The numbers that follow are not calculations or measurements: all are machine-learned estimates of what the specified method would give. Some random noise has been added.

The surrogate DFT-HSE06 data give the pairing energy (neutral pair from neutral constituents, energy released on pairing) for vanadium on a lattice site paired with copper in an interstitial position in diamond-cubic germanium (Fd-3m, #227) as 1.7 eV.
The predicted overall cluster binding energy (all species neutral, positive when more stable than the fully separated parts) for a vacancy decorated with two Al and one Se on adjacent substitutional sites in Ge (germanium), using surrogate DFT-HSE06, is 3.4 eV.
If you need the binding energy (neutral pair from neutral constituents, positive = bound) for the copper-iron pair (Cu(i)–Fe(Ge)) in zinc blende SiGe (ordered arrangement of the alloy atoms), surrogate DFT-HSE06 gives 2.04 eV.
As for a single BiV defect in Si with the O_i defect attached, the neutral-interstitial binding energy with surrogate DFT-HSE06 comes out at 2.09 eV.
For diamond cubic silicon (Fd-3m) containing one Ta atom in an interstitial position attached to a vacancy whose nearest neighbours include four Ge, the surrogate DFT-HSE06 trap binding energy (last interstitial only, all species neutral, positive if trapped) is 2.9 eV.
For the total neutral-cluster binding energy of the SNV cluster in diamond-cubic Ge (Fd-3m), surrogate DFT-HSE06 yields 4.09 eV.
